Fe(110) on Nb2C(01−12) (anti-CdI2 structure) was studied in ML-r2SCAN+rVV10 (remark: this method failed a lab check), where its interfacial work of separation equals 3.77 J/m2.